{"formula": "Eu3Co4P4", "sg": "Immm", "case": "(100) surface", "xc": "ML-DFT-r2SCAN", "work function [eV]": 3.49}
{"formula": "GaMn4Ti3", "sg": "P4/mmm, no. 123", "case": "(103)-oriented surface", "xc": "ML-DFT-r2SCAN", "work function [eV]": 4.01}
{"formula": "Al3La4Si", "sg": "Pmm2, no. 25", "case": "(101)-oriented surface", "xc": "ML-DFT-PBEsol", "work function [eV]": 2.90}
{"formula": "ZnTaCo2", "sg": "P4/mmm, no. 123", "case": "(101)-oriented surface", "xc": "ML-DFT-r2SCAN", "work function [eV]": 4.34}